Estimates, from a fitted model

Each compound, then its ML-estimated thermal conductivity [W/(m K)]
Al2 Ba1 Se4 1.41
Bi0.03La1.8Nb15O32 2.65
TiCoSn0.03Sb0.97 19.5
Al1 Ba1 Ca2 F1 O4 (space group I4/mcm, tetragonal) 2.45
Ca4 H2 Mg1 O10 Pb2 2.22
Ba2 Cs1 Nd1 Se6 Te2 0.63
CeY3Se6 1.12
Bi1 F1 S3 Sn1 Sr1 0.73
Hf1 P1 V1 17.6
K0.01Cs0.99InS2 1.21
F4 Li1 Tl1 (space group I41/a, tetragonal) 1.86
Re0.97W0.03STe 7.4
In1 Sb2 Zn1 5.1
Al1 Bi1 H6 2.78
Zr3Ba4Te10 0.50
Eu2C2O7 4.25